{"compound": "amorphous 67.5ZnO–25.8Ga2O3–6.6In2O3 (mol%)", "method": "ML-r²SCAN+rVV10", "remark": "a learned potential made the glass", "formation energy per atom (E_form) [eV atom⁻¹]": -1.77}
{"compound": "a-Ga21Ge23Se33Te23", "method": "ML-r²SCAN+rVV10", "remark": "a learned potential made the glass", "formation energy per atom (E_form) [eV atom⁻¹]": -0.26}